Machine-learning estimates, not calculations

ML-predicted HSE06 gives the Sb–Na complex (Sb_Si–Na_Si) in zirconium silicate (I41/amd, no. 141) a pairing energy (isolated defects minus complex) for Na_Si (q = +1) + Sb_Si (q = +1) ⇌ (Na_Si-Sb_Si) (q = +2) of 0.1 eV.

ML-HSE06 predicts that the vacancy–Ba complex (V_Hf–Ba_Hf) in polar orthorhombic hafnium oxide (Pca21, no. 29) has a pairing energy (isolated defects minus complex) for Ba_Hf (q = -2) + V_Hf (q = 0) ⇌ (Ba_Hf-V_Hf) (q = -2) of 1.96 eV.

estimated HSE06 gives the Sc–Cu complex (Sc_Si–Cu_C) in 4H-silicon carbide a pairing energy (isolated defects minus complex) for Cu_C (q = +2) + Sc_Si (q = 0) + h⁺ ⇌ (Cu_C-Sc_Si) (q = +3) of 1.65 eV.

estimated r2SCAN gives Cl_i diffusion in lanthanum oxide (P-3m1, no. 164) (hexagonal, 1+ charge state) a migration barrier of 1.3 eV.

surrogate HSE06 gives the Zr–Br complex (Zr_Mg–Br_O) in magnesium oxide (Fm-3m, no. 225) a pairing energy (isolated defects minus complex) for Br_O (q = +1) + Zr_Mg (q = 0) ⇌ (Br_O-Zr_Mg) (q = +1) of 0.52 eV.

ML-predicted HSE06 predicts that the Sb–P complex (Sb_Mo–P_Mo) in 2H-molybdenum disulfide (P63/mmc, no. 194) has a pairing energy (isolated defects minus complex) for neutral pair from neutral constituents of 0.28 eV.

ML-HSE06 gives the Na–N complex (Na_Hf–N_O) in HZO (Pc, no. 7) (ordered arrangement of the alloy atoms) (remark: shallow levels aren't counted) a (4+/2+) transition level above the valence band of 1.22 eV.

estimated HSE06 predicts that Mo on In's site next to Te on O's site in bixbyite In2O3 (Ia-3) has a pairing energy (isolated defects minus complex) for Mo_In (q = +3) + Te_O (q = 0) ⇌ (Mo_In-Te_O) (q = +3) of 0.31 eV.

ML-predicted HSE06 gives the H–Cl complex (H_i–Cl_i) in α-gallium nitride a pairing energy (isolated defects minus complex) for p-type limit, E_F = E_v of 0.06 eV.

estimated HSE06 predicts that the Li–Sn complex (Li_i–Sn_C) in diamond (carbon) (remark: shallow levels aren't counted) has a (0/-) acceptor level above the valence band of 4.04 eV.

ML-predicted HSE06 predicts that Li on Al's site next to Mn on Al's site in wurtzite AlN (P63mc) has a pairing energy (isolated defects minus complex) for Li_Al (q = 0) + Mn_Al (q = +2) ⇌ (Li_Al-Mn_Al) (q = +2) of 0.47 eV.

ML-estimated HSE06 gives Mg on Si's site next to interstitial vanadium (V, which isn't a vacancy) in α-quartz SiO2 (P3221) a pairing energy (isolated defects minus complex) for Mg_Si (q = -1) + vanadium_i (q = +2) ⇌ (Mg_Si-vanadium_i) (q = +1) of 4.24 eV.